{"compound": "ZnGeO3 (zinc metagermanate)", "space_group": "C2/c", "system": "Li_Zn center, in the growth that favours it most", "method": "ML-r2SCAN with HSE06 band edges", "remark": "further charges may be stable", "energy of defect formation with the Fermi level at the gap centre [eV]": 0.9}
{"compound": "In0.6875Al0.3125As/GaAs0.875Sb0.125 on AlSb(001)", "method": "ML-HSE06+SOC", "remark": "this method failed a lab check", "band offset VBM(In0.6875Al0.3125As) − VBM(GaAs0.875Sb0.125) [eV]": -0.5}